crystal & symmetry & functional & highest phonon frequency [cm-1] \\
\hline
PbFCl-type NdSF & - & ML-r2SCAN meta-GGA & 408 \\
HoZnPb & Pmc2$_1$, orthorhombic & ML-r2SCAN meta-GGA & 170 \\
Sr$_2$Cu(HSeS$_3$)$_2$(SeS$_3$)$_2$ & P$\bar{1}$, triclinic & ML-r2SCAN meta-GGA & 2395 \\
SrZn2Ge2 & I4/mmm & ML-r2SCAN meta-GGA & 232 \\
V$_3$Si$_2$O$_5$(OH)$_4$ & P31m, trigonal & ML-r²SCAN+U & 3325 \\
KCON4H & P-1 & ML-r2SCAN meta-GGA & 3214 \\
Cr$_2$TeO$_6$ & P$\bar{3}$1m, trigonal & ML-r²SCAN+U & 761 \\
AcOBr & P4/nmm, tetragonal & ML-r2SCAN meta-GGA & 499 \\
MnBi$_2$Ta$_2$O$_9$ & Cmc2$_1$, orthorhombic & ML-r²SCAN+rVV10 & 862 \\
Cd$_2$Si$_5$H$_3$N$_9$ & Cc, monoclinic & ML-r2SCAN meta-GGA & 3260 \\
Cu$_2$NiS$_4$ & Imma, orthorhombic & ML-r2SCAN meta-GGA & 375 \\
Sr4Al2O6(O2) & P21/c & ML-r2SCAN meta-GGA & 904 \\